Estimates, from a fitted model

ML-estimated Young modulus [GPa]:
Sc1.5Yb0.5Ge2O7 = 170
Na3BiO3 = 56
Ta6.7Ti1.3O0.02 = 170
TmAs5 = 80
Tb5.52Er0.48Co16Si7 = 200
K3GaCl6 = 20
HfV (space group Fm-3m) = 80
B6La0.5Sr0.5 = 340
NiMo (space group Pm-3m) = 280
Rh(CuB)2 = 210
La0.38Ho0.62 = 49
CuGaCdSe3 = 62
MoMn2 = 250
C2O6Pt = 63
Ho5Pt2Sn4 = 120
Ti0.74Mo0.26C = 490
Sn2CS = 64
SnBMo (space group Cmcm) = 250
Ba0.85Eu0.15 = 13
Cs5Bi5Te12 = 32
TbO12 (space group Fm-3m) = 30
Al5O4Ir = 230
Ta2AlTi = 180
Zr3Ti2W2O3 = 260